Estimates, from a fitted model

Columns: ML-estimated enthalpy of formation from the elements [eV/atom]; ML-estimated θ_D [kelvin]
tetragonal Ag2FeGeSe4 [I-42m], -0.29 191
CoAu intermetallic, 0.10 249
Br3CdNa, -1.37 154
Si3O, -0.75 519
gadolinium scandium oxide (Gd3ScO6), -3.85 415
Al2Mo15ScW9 intermetallic, -0.05 379
hafnium titanium tin oxide (Hf5Ti4SnO20), -3.39 504
CLi2MoO5, -2.02 467
niobium iodide (Nb3I7), -0.61 143
thallium(III) sulfide, -0.24 142
HfAl1.83Zn1.17, -0.44 408
NaCo3F7, -2.45 417
Au3Cl17Se2, -0.35 124
Hg2.8Cd0.2Te2I2, -0.31 105
Cs2Na0.4K0.6GdCl6, -2.48 179
lanthanum sulfide (La5S7), -2.46 288
AuBr4I3KSc, -1.12 112
Tb0.95Sm0.05Cd2 intermetallic, -0.39 214
cerium(IV) germanate, -2.84 438
NbPt7, -0.34 268
Al3B4DyS12, -1.04 350
F3Te5, -0.94 179
Heusler MnRh2Si, -0.71 352
lanthanum potassium chloride (LaKCl4), -2.63 216
orthorhombic NaTiBi3 intermetallic [Pnma], -0.32 136
Br8CCdRb4Y2, -1.75 157
orthorhombic aluminum arsenide (AlAs2) [Cmce], -0.37 327
iron chromium oxide (Fe0.12Cr1.88O3), -2.31 675
silver dysprosium oxide (AgDyO2), -2.50 268
cesium strontium nitride (CsSrN), -0.42 150
hafnium magnesium oxide (HfMgO3), -3.55 529
dysprosium zirconium oxide (Dy2Zr2O7), -3.83 517